Calculated results with some random noise added

Q: What does approximate HSE give for As at the Si position next to Mg at the Si position in low quartz (silica) (remark: the host may rearrange around As_Si–Mg_Si(+2); the host may rearrange around As_Si–Mg_Si(+1))?
A: The (2+/+) defect level above the top of the valence band is 0.56 eV.

Q: What does approximate HSE give for Hf at the Al position next to an interstitial H atom in corundum (alumina) (remark: some electrons of Hf_Al(-2) may be the host's own)?
A: The E_bind (energy cost of separating the pair) for E_F at the CBM is 0.77 eV.